Estimates, from a fitted model

# ML-estimated out-of-plane lattice constant [Å]
TiTeS [P$\bar{3}$m1]: 7.19
ZnAgErP$_{2}$ [P$\bar{3}$m1]: 6.60
Nb0.69Ti0.31S2 [P-3m1]: 9.27
Zr2InC0.25N0.75 [P63/mmc]: 16.57
Sr$_{2}$NiTe$_{0.4}$W$_{0.6}$O$_{6}$ [I4/m]: 9.24
Zr$_{0.26}$Ta$_{4.74}$Si$_{3}$ [I4/mcm]: 6.32
Nd$_{1.76}$Ca$_{0.24}$NiO$_{4}$ [I4/mmm]: 14.75